Formula; Symmetry; Method; Result
Ca2TiMoO6; R3; ML-r2SCAN+U; gap slope with pressure -7 meV/GPa
Ba2MnBi3AsI; No. 164; ML-r2SCAN+rVV10; predicted band gap with spin-orbit coupling 0.01 eV